Approximate values from a learned model for possibly hypothetical materials (not simulated directly).

With ML-r2SCAN, we obtain for Ca2MgHfSe5 (calcium magnesium hafnium selenide) [P-1] (remark: without LO-TO splitting) a highest phonon wavenumber at q = 0 (without LO–TO splitting) of 292 cm-1. With ML-HSE06, on the structure from r2SCAN, we obtain for HoSbF8 [Cccm] an ion-clamped dielectric constant from the HSE06 hybrid functional of 2.06.